## orthorhombic Nb2Rh3Ni3 (Immm)
ML-r²SCAN results
ΔEf: -0.33 eV atom⁻¹

## K2ZrO3 (Cmcm)
ML-r²SCAN+rVV10 results
ΔEf: -2.75 eV atom⁻¹

## orthorhombic Y11Hf12Ge3N28 (Pma2)
ML-r²SCAN results
ΔEf: -1.78 eV atom⁻¹

## hexagonal NaBeAs (P63/mmc)
ML-r²SCAN+rVV10 results
ΔEf: -0.52 eV atom⁻¹

## monoclinic Cr3WSe8 (P21)
ML-r²SCAN+rVV10 results
ΔEf: -0.61 eV atom⁻¹

## rhombohedral Ba3Ge8Pd4Au4 (R32)
ML-r²SCAN results
ΔEf: -0.52 eV atom⁻¹

## orthorhombic ZnSn2O5 (Cmcm)
ML-HSE results
ΔEf: -1.58 eV atom⁻¹

## monoclinic La3Pd4Sn7 (C2/m)
ML-r²SCAN results
ΔEf: -0.79 eV atom⁻¹

## tetragonal SrCu4Ga4 (I4/m)
ML-r²SCAN results
ΔEf: -0.23 eV atom⁻¹

## Zr3Sb4 (I-43d)
ML-r²SCAN+rVV10 results
ΔEf: -0.68 eV atom⁻¹

## hexagonal Sc3As2Se (P63/mmc)
ML-r²SCAN results
ΔEf: -1.74 eV atom⁻¹

## orthorhombic LuHfO2N (Pnma)
ML-r²SCAN results
ΔEf: -3.08 eV atom⁻¹